Machine-learning estimates (not first-principles results):

With ML-r²SCAN+U+rVV10 shifted to the HSE06 gap, we obtain for orthorhombic BrClTi [Pmn2_1, #31] an α at 589 nm (direct transitions only) of 0.0 per μm.
Calculations on tetragonal S5SnSr4 [I4/mmm, #139] with ML-r²SCAN shifted to the HSE06 gap yield an α at 589 nm (direct transitions only) of 16.0 per μm.
With ML-r²SCAN shifted to the HSE06 gap, we obtain for monoclinic CaPbS2 [P2_1/c, #14] an α at 589 nm (direct transitions only) of 0.3 per μm.
With ML-r²SCAN shifted to the HSE06 gap, we obtain for triclinic Cl3MoNa7O5 [P-1, #2] an α at 589 nm (direct transitions only) of 0.0 per μm.
Calculations on orthorhombic CrO6SbW [Cmm2, #35] with ML-r²SCAN+U shifted to the HSE06 gap yield an α at 589 nm (direct transitions only) of 2.3 per μm.
With ML-r²SCAN shifted to the HSE06 gap, we obtain for hexagonal C4CuLi6O10 [P6_3/mmc, #194] an α at 589 nm (direct transitions only) of 0.0 per μm.
With ML-r²SCAN shifted to the HSE06 gap, we obtain for cubic HfO8S2 [P2_13, #198] an α at 589 nm (direct transitions only) of 0.0 per μm.
With ML-r²SCAN+rVV10 shifted to the HSE06 gap, we obtain for orthorhombic Ag2Cl3CuF [Amm2, #38] an α at 589 nm (direct transitions only) of 0.1 per μm.
Calculations on triclinic Cl47Cs14Fr2NiPu7 [P1, #1] with ML-r²SCAN+rVV10 shifted to the HSE06 gap yield an α at 589 nm (direct transitions only) of 0.0 per μm.
With ML-r²SCAN+rVV10 shifted to the HSE06 gap, we obtain for Cs2Rb3LiCl6 [C2/m] an α at 589 nm (direct transitions only) of 0.0 per μm.
Calculations on monoclinic C8H22Cl4N2Pb [P2_1/c, #14] with ML-r²SCAN+rVV10 shifted to the HSE06 gap yield an α at 589 nm (direct transitions only) of 0.0 per μm.
Calculations on triclinic BGd3O3S3 [P-1, #2] with ML-r²SCAN shifted to the HSE06 gap yield an α at 589 nm (direct transitions only) of 0.0 per μm.